Surrogate-model predictions

a film of TaIrTe4(001) on WSi2(001) was studied in surrogate r²SCAN+rVV10, where its ideal work of separation equals 0.82 J m⁻².
Within surrogate r²SCAN+rVV10, Pmmn Ag3Sn(001) on Cmc21 WP2(010) is found to have an ideal work of separation of 1.21 J m⁻².
Within surrogate r²SCAN+rVV10, Hf(0001)/aluminium diboride-structured YB2(10−11) (remark: this method has passed no lab check, and failed one on pairs that react) is found to have an ideal work of separation of 3.05 J m⁻².
Within surrogate r²SCAN+rVV10, a film of RbTbSe2(11-20) on Sr2NI(0001) is found to have an ideal work of separation of 0.29 J m⁻².
a film of Li(111) on NiB(010) was studied in surrogate r²SCAN+rVV10, where its ideal work of separation equals 2.32 J m⁻².
a film of SrSn(111) on MnIr(110) was studied in surrogate r²SCAN+rVV10, where its ideal work of separation equals 2.35 J m⁻².
Within surrogate r²SCAN+rVV10, a film of AgBr(110) on Sr2NBr(10-14) is found to have an ideal work of separation of 1.05 J m⁻².
Within surrogate r²SCAN+rVV10, P63/mmc Tm(0001) on C2/m Nb2Se(001) is found to have an ideal work of separation of 2.43 J m⁻².
Within surrogate r²SCAN+rVV10, a film of Mo(100) on Cu15Si4(100) is found to have an ideal work of separation of 4.15 J m⁻².
a film of NbIr(110) on Ba3P4(010) was studied in surrogate r²SCAN+rVV10 (remark: this method failed a lab check: work of separation), where its ideal work of separation equals 2.27 J m⁻².
Within surrogate r²SCAN+rVV10, a film of K(111) on InTe(111) is found to have an ideal work of separation of 1.22 J m⁻².
Within surrogate r²SCAN+rVV10, a film of In(101) on AlO2H(100) (remark: this method failed a lab check: work of separation) is found to have an ideal work of separation of 0.3 J m⁻².
Within surrogate r²SCAN+rVV10, a film of HfRu(100) on NbRuSb(100) (remark: this method failed a lab check: work of separation) is found to have an ideal work of separation of 3.51 J m⁻².
Within surrogate r²SCAN+rVV10, Pm-3m NiAl(110) on Pm-3m LuPd(110) is found to have an ideal work of separation of 2.76 J m⁻².
Within surrogate r²SCAN+rVV10, Fd-3m MgCu2(110) on C2/m BaBiO3(10-1) (remark: this method failed a lab check: work of separation) is found to have an ideal work of separation of 2.64 J m⁻².
Within surrogate r²SCAN+rVV10, a film of Nb3Te(111) on Pd(111) is found to have an ideal work of separation of 4.34 J m⁻².
Within surrogate r²SCAN+rVV10, a film of Si3Ge(112) [diamond structure (110)] on tetragonal BaTiO3(110) is found to have an ideal work of separation of 1.81 J m⁻².
Within surrogate r²SCAN+rVV10, a film of TaIrTe4(001) on Bi2GeTe4(0001) (remark: this method failed a lab check: work of separation) is found to have an ideal work of separation of 0.26 J m⁻².
Within surrogate r²SCAN+rVV10, a film of SrRuO3(010) on SrMg(100) is found to have an ideal work of separation of 3.84 J m⁻².
Within surrogate r²SCAN+rVV10, a film of Nb2AlC(0001) on Ta4N5(100) is found to have an ideal work of separation of 3.84 J m⁻².
Within surrogate r²SCAN+rVV10, a film of LaH2(110) on Pd(110) is found to have an ideal work of separation of 3.52 J m⁻².
Within surrogate r²SCAN+rVV10, Pa-3 CuS2(100) on Pm-3m ScPd3(100) is found to have an ideal work of separation of 2.38 J m⁻².
Within surrogate r²SCAN+rVV10, P63mc AlN(0001)A on I-42d MgSiAs2(100) is found to have an ideal work of separation of 3.65 J m⁻².
Ag(001)/calcite-structured MgCO3(10−14) was studied in surrogate r²SCAN+rVV10 (remark: this method failed a lab check: a work of adhesion's change between two substrates), where its ideal work of separation equals 0.47 J m⁻².